{"formula": "LiCuCdGeS4", "sg": "Pc", "xc": "ML-r2SCANh", "remark": "without LO-TO splitting", "highest Γ-point phonon frequency [cm⁻¹]": 410}
{"formula": "C4H6AgN3", "sg": "I-42d", "xc": "ML-r2SCAN+rVV10", "hole eff. mass [m_e]": 3.9}
{"formula": "amorphous Ta62C38 (2.468 g/cm3)", "xc": "ML-r2SCAN+rVV10", "remark": "a learned potential made the glass", "formation energy E_f [eV atom⁻¹]": -0.16}
{"formula": "CaMnCoC2 (calcium manganese cobalt carbide)", "sg": "I-4m2", "xc": "ML-r2SCAN", "formation energy from the elements [eV atom⁻¹]": -0.04}
{"formula": "ORuCuP", "sg": "P4/nmm", "xc": "ML-HSE06", "estimated bandgap [eV]": 0.00}
{"formula": "WC on SiGe(110)", "xc": "ML-r2SCAN with HSE06 band edges", "remark": "this method failed a lab check", "n-type SBH [eV]": 0.60}
{"formula": "Nd2SiGe6", "sg": "C2/m", "case": "(110) surface", "xc": "ML-r2SCAN", "vacuum work function [eV]": 4.04}
{"formula": "TlSnCl3 (thallium tin chloride)", "sg": "P21/c", "case": "(010)-oriented surface, from the bulk band edges", "xc": "ML-HSE06", "ionisation energy [eV]": 6.50}
{"formula": "ML platinum disulfide on a nickel monoaluminide (110) electrode", "xc": "ML-r2SCAN+rVV10", "unrelaxed W_sep [J/m2]": 1.35}
{"formula": "ML WSSe (Se side down) on a niobium diselenide electrode", "xc": "ML-r2SCAN+rVV10", "unrelaxed W_sep [J/m2]": 0.32}
{"formula": "KScHgTe2S4", "sg": "P21", "xc": "ML-HSE06+D3", "estimated bandgap [eV]": 1.83}
{"formula": "ZrIn4C4 (zirconium indium carbide)", "sg": "P-3m1", "case": "neutral In monovacancy, indium-rich environment", "xc": "ML-r2SCAN", "defect formation energy [eV]": 1.19}
{"formula": "strontium chloride (111) [Fm-3m]/magnesium chloride (0001) [P-3m1]", "xc": "ML-r2SCAN+rVV10", "remark": "this method failed a lab check", "ideal work of separation [J/m2]": 0.15}
{"formula": "amorphous Ge38As53Te9", "xc": "ML-r2SCAN with HSE06's shift", "remark": "a learned potential made the glass; this method failed a lab check", "estimated optical band gap Eg from the Tauc plot [eV]": 0.47}
{"formula": "monolayer arsenene on Zn(10-10)", "xc": "ML-r2SCAN+rVV10 with HSE06 band edges", "remark": "this method failed a lab check", "n-type SBH [eV]": 0.74}
{"formula": "a-Al0.8B0.2O1.5/4H-SiC", "xc": "ML-r2SCAN with hybrid band edges", "remark": "a learned potential made the glass; this method failed a lab check", "CBO (Al0.8B0.2O1.5 relative to 4H-SiC) [eV]": 1.31}